| compound | functional | remark | work of separation [J/m²] |
|---|---|---|---|
| titanium nitride (100) on Sr2Sn(100) | ML-r2SCAN+rVV10 | this method failed a lab check | 0.69 |
| I-43m Li3NbO4(100) on P63/mmc Ru(10-11), fit 3 | ML-r2SCAN+rVV10 | this method failed a lab check | 1.48 |
| lead sulfide (100) on aluminum fluoride (01-12), coincidence cell 2 | ML-r2SCAN+rVV10 | this method failed a lab check | 0.26 |
| yttrium orthoaluminate (100) on AlInN2(100) [wurtzite (11-20)] | ML-r2SCAN+rVV10 | this method failed a lab check | 2.18 |